Crystal & Space group & System & Theory & Remark & Result \\
\hline
Sr2CuRh4As3 & P-4m2 & - & ML-r2SCAN & - & saturation magnetization 0.034 T \\
NiRh₃B₂ & Ibam, orthorhombic & - & ML-r2SCAN & - & volume-normalised absorption cross-section of a small spherical particle in water over 700–1350 nm 4.64 μm²/μm³ \\
LiSO₄F & R-3, rhombohedral & - & ML-r2SCAN & - & C11 33 GPa \\
LiBO₂ & P3m1, trigonal & - & ML-r²SCAN, of the electrons alone, at long wavelengths & - & birefringence Δn 0.029 \\
La₃Hf₂Nb₂Al₃Ge₅ & I4/mmm, tetragonal & - & ML-r2SCAN & - & C11 171 GPa \\
C₁₂H₁₁InNO₅Te & P-1, triclinic & - & ML-HSE06 & - & estimated smallest direct gap 2.97 eV \\
BiCoO2S & P4mm & - & ML-r2SCAN & - & maximum e31,f 1.28 C m⁻² \\
Ti₃Ge₃Au₂S₂ & R3m, rhombohedral & - & ML-r2SCAN & - & absorptive part of the interband relative permittivity at 1 eV 29.9 \\
Cu2ZrSiAs4 & I-4 & - & ML-r2SCAN & - & real part ε1 of the complex permittivity for 633 nm light 3.0 \\
Ag₂Al₇ & P-31m, trigonal & - & ML-r2SCAN & - & P-wave velocity VP 5.67 km/s \\
Ca₅AuH₂ & I4/mcm, tetragonal & - & ML-r2SCAN & - & lowest plasma frequency ωp 2.05 eV \\
Pt5AgGe & P4/mmm & - & ML-r2SCAN & - & D(EF) 0.704 per eV per atom \\
MnY₄Sn₃ & Imm2, orthorhombic & - & ML-r2SCAN & - & absorptive part of the interband relative permittivity at 1.25 eV 19.4 \\
Hf3W2Se4O24 & I-42d & - & ML-r2SCAN & - & universal elastic anisotropy (AU) 0.68 \\
KIrF₆ & R-3, rhombohedral & - & ML-r2SCAN & - & valence-band separation Ev1 − Ev2 within the VBM spin channel 0.614 eV \\
Ge₂H₁₄N₂O₆P₂ & P2₁/c, monoclinic & - & ML-r²SCAN + SOC & - & Eg (r2SCAN+SOC) 5.16 eV \\
BaSrSmSbO6 & P222 & - & ML-r²SCAN shifted to the HSE06 gap & - & real refractive index (589 nm) 1.94 \\
PrZnGa & P6₃/mmc, hexagonal & - & ML-r2SCAN & - & absorptive part of the interband relative permittivity at 1.25 eV 25.1 \\
Sr₃Zn₂NiN₄ & Pmn2₁, orthorhombic & at 300 K & ML-r2SCAN & - & frequency below which phonons contribute 50% of κL 58.5 cm-1 \\
N12H8O3 & P-1 & - & ML-r²SCAN+rVV10 shifted to the HSE06 gap & - & direct absorption onset at α = 1 μm⁻¹ 4.52 eV \\
CaSrGe₂S₆ & C2/c, monoclinic & - & ML-r2SCAN & - & P-wave velocity VP 4.54 km/s \\
NaEr(SeO₄)₂ & P2₁/m, monoclinic & - & ML-r²SCAN shifted to the HSE06 gap & 4f levels left out & estimated absorption onset energy minus bandgap 0.533 eV \\
Nd₅P₃ & P2/c, monoclinic & - & ML-r²SCAN+rVV10 & - & Young's modulus of elasticity 95 GPa \\
SrCoPaO5 & C2/c & - & ML-r²SCAN+U & - & effective hole mass for density of states calculations 4.9 mₑ \\
Th₃SbPbAu₃ & P-1, triclinic & - & ML-r2SCAN & - & E_coh (SOC) 4.83 eV per atom \\
TlBiTe₂(01-12) (R-3m) on an AlP(110) (F-43m) substrate, fit 3 & - & - & ML-r²SCAN+rVV10 & - & minimum distance across the interface d_min 2.63 Å \\
SrPtO₃ & R3c, rhombohedral & - & ML-r2SCAN & - & highest longitudinal-optic (LO) polar mode frequency 658 cm-1 \\
Sr₄GdGeBiSO₈ & P2₁/m, monoclinic & - & ML-r²SCAN shifted to the HSE06 gap & - & direct absorption coefficient at 589 nm 0.0 per μm \\
LiY₆La₂Os₃O₁₆ & Cm, monoclinic & - & ML-r²SCAN+U & - & Young's modulus of elasticity 157 GPa \\
La₂GeSe & R-3m, rhombohedral & - & ML-r2SCAN & - & θ_Debye 266 K \\
Nb10FeRu6WC & P4mm & - & ML-r2SCAN & - & absorptive part of the interband relative permittivity at 3 eV 25.7 \\
FeO(OHg) & Pmn2₁, orthorhombic & at 300 K & ML-r²SCAN+U & - & percentage of lattice thermal conductivity from wave-like tunnelling 6.2 \\